Surrogate-model predictions

m-HfO2, defect pair of lanthanum substituting for hafnium and indium substituting for hafnium (La_{Hf}–In_{Hf}) by surrogate HSE06 => pairing energy for neutral pair from neutral constituents (positive means attraction) 1.25 eV